Estimated by a model fitted to DFT

According to estimated DFT-HSE06, a vacancy paired with interstitial vanadium in diamond (C) has an Eb for neutral pair from neutral constituents (> 0 is attractive) of 9.03 eV. At the surrogate DFT-HSE06 level, interstitial Be next to interstitial Cu in monoclinic HfO2 (space group P21/c) shows an Eb for Beᵢ′′ + Cuᵢ′ → (Beᵢ–Cuᵢ)′′′ (> 0 is attractive) of 0.38 eV. At the ML-DFT-HSE06 level, Cl_{O}-Mo_{Al} in sapphire (Al₂O₃) shows an Eb for neutral pair from neutral constituents (> 0 is attractive) of 2.94 eV. At the surrogate DFT-HSE06 level, Zn_{Sn}-Crᵢ in α-OSn shows an Eb for neutral pair from neutral constituents (> 0 is attractive) of 1.99 eV. At the ML-predicted DFT-HSE06 level, Sn on Ga's site next to Zr on Ga's site in zinc-blende GaAs (space group F-43m) shows an Eb for Sn_{Ga}• + Zr_{Ga}• → (Sn_{Ga}–Zr_{Ga})•• (> 0 is attractive) of -0.27 eV. At the surrogate DFT-HSE06 level, F_{O}-Li_{La} in hexagonal La₂O₃ (space group P-3m1) shows an Eb for F_{O}• + Li_{La}′′ → (F_{O}–Li_{La})′ (> 0 is attractive) of 0.63 eV. At the estimated DFT-HSE06 level, Ga_{Si}-Hᵢ in low quartz (O₂Si) shows an Eb for Ga_{Si}′ + Hᵢ′ → (Ga_{Si}–Hᵢ)′′ (> 0 is attractive) of -0.81 eV.